Surrogate-model predictions

According to surrogate r2SCAN+rVV10, Pnma Cr3C2(001) on I4/mcm Mo2B(001) has an ideal work of separation of 5.9 J m⁻².
According to surrogate r2SCAN+rVV10, a film of tetragonal Ti₅Si₄ (001) on tetragonal MoSi₂ (001) has an ideal work of separation of 3.57 J m⁻².
At the surrogate r2SCAN+rVV10 level, a film of orthorhombic Sr₂Sn (001) on rhombohedral NaInSe₂ (10-14) shows an ideal work of separation of 0.86 J m⁻².
According to surrogate r2SCAN+rVV10, a film of cubic Ti₂C (111) on tetragonal Cu₂HgSiTe₄ (103) (remark: this method failed a lab check: work of separation) has an ideal work of separation of 3.22 J m⁻².
At the surrogate r2SCAN+rVV10 level, a film of orthorhombic Sr₂SnS₄ (100) on cubic CsF (110) shows an ideal work of separation of 0.73 J m⁻².
At the surrogate r2SCAN+rVV10 level, a film of PbFCl-type LaSF (101) on orthorhombic LaAsTe (001) shows an ideal work of separation of 1.25 J m⁻².
According to surrogate r2SCAN+rVV10, Pm-3n V3Sn(100) on Cmcm BaPd(010) has an ideal work of separation of 1.5 J m⁻².
At the surrogate r2SCAN+rVV10 level, a film of cubic ScSe (100) on cubic PbS (100) (remark: this method failed a lab check: work of separation) shows an ideal work of separation of 0.44 J m⁻².
At the surrogate r2SCAN+rVV10 level, P-6m2 WC(10-10) on Pa-3 PdAs2(100) shows an ideal work of separation of 2.03 J m⁻².
At the surrogate r2SCAN+rVV10 level, Fm-3m Cu(100) on R-3m Sb2Te2Se(0001) (remark: this method failed a lab check: work of separation) shows an ideal work of separation of 1.02 J m⁻².
At the surrogate r2SCAN+rVV10 level, Pt₃Sn (111) on a Ti-terminated 211 MAX-structured Ti₂SC (0001) substrate (remark: this method has passed no lab check, and failed one on pairs that react) shows an ideal work of separation of 4.9 J m⁻².
According to surrogate r2SCAN+rVV10, a film of hexagonal TaB₂ (10-11) on rhombohedral CsGeI₃ (11-20) (remark: this method failed a lab check: work of separation) has an ideal work of separation of 0.43 J m⁻².
At the surrogate r2SCAN+rVV10 level, a film of δ-NbN (100) on cubic YSb (100) shows an ideal work of separation of 1.14 J m⁻².
According to surrogate r2SCAN+rVV10, a film of orthorhombic SrN₆ (011) on cuprite Cu₂O (110) has an ideal work of separation of 0.93 J m⁻².
At the surrogate r2SCAN+rVV10 level, Fd-3m Ge(110) on I-42d CuInS2(110) shows an ideal work of separation of 1.68 J m⁻².
According to surrogate r2SCAN+rVV10, a film of monoclinic BiVO₄ (11-1) on cubic BAs (110) has an ideal work of separation of 1.22 J m⁻².
At the surrogate r2SCAN+rVV10 level, a film of orthorhombic Hf₃AlN (001) on hexagonal AuSn (0001) shows an ideal work of separation of 2.99 J m⁻².
At the surrogate r2SCAN+rVV10 level, a film of tetragonal Zr₂Ni (110) on rutile IrO₂ (101) shows an ideal work of separation of 6.6 J m⁻².
According to surrogate r2SCAN+rVV10, Fm-3m Au(100) on Pm-3m AuZn(100) has an ideal work of separation of 2.69 J m⁻².
According to surrogate r2SCAN+rVV10, a film of L12 ThRh₃ (110) on L10 MnPt (001) has an ideal work of separation of 4.65 J m⁻².
According to surrogate r2SCAN+rVV10, a film of half-Heusler LiZnN (110) on cubic BaZrO₃ (110) has an ideal work of separation of 1.47 J m⁻².
At the surrogate r2SCAN+rVV10 level, Pm-3m ZrRu(110) on Fm-3m Pb(111) shows an ideal work of separation of 2.29 J m⁻².
According to surrogate r2SCAN+rVV10, Ce (001) on a SiO₂ (111) (α-cristobalite type) substrate (remark: this method failed a lab check: a work of adhesion's change between two substrates) has an ideal work of separation of 1.7 J m⁻².
At the surrogate r2SCAN+rVV10 level, I-42d AgGaTe2(110) on C2/c LuNbO4(010) shows an ideal work of separation of 0.23 J m⁻².
At the surrogate r2SCAN+rVV10 level, a film of cubic SrTl (100) on cubic Laves phase PrPt₂ (100) shows an ideal work of separation of 2.38 J m⁻².
At the surrogate r2SCAN+rVV10 level, P6/mmm ZrB2(0001) on Fm-3m K2Te(110) (remark: this method failed a lab check: work of separation) shows an ideal work of separation of 1.02 J m⁻².
At the surrogate r2SCAN+rVV10 level, a film of γ′-Cu₃Al (100) on rhombohedral MgCN₂ (01-12) (remark: this method failed a lab check: work of separation) shows an ideal work of separation of 0.53 J m⁻².
According to surrogate r2SCAN+rVV10, Ni (001) on a WSi-terminated W5Si3-structured W₅Si₃ (110) substrate (remark: this method has passed no lab check, and failed one on pairs that react) has an ideal work of separation of 4.97 J m⁻².
According to surrogate r2SCAN+rVV10, a film of orthorhombic TiSi (210) on HfO₂ (001) (Pbca) (remark: this method failed a lab check: work of separation) has an ideal work of separation of 2.15 J m⁻².
According to surrogate r2SCAN+rVV10, P-3m1 PtTe2(0001) on P-3m1 CaO2H2(0001) (remark: this method failed a lab check: work of separation) has an ideal work of separation of 0.25 J m⁻².
According to surrogate r2SCAN+rVV10, a film of tetragonal TaO₂ (100) on monoclinic BiO₂ (100) (remark: this method failed a lab check: work of separation) has an ideal work of separation of 2.54 J m⁻².
At the surrogate r2SCAN+rVV10 level, a film of fcc Ni (111) on hexagonal Pd₂Si (0001) shows an ideal work of separation of 3.76 J m⁻².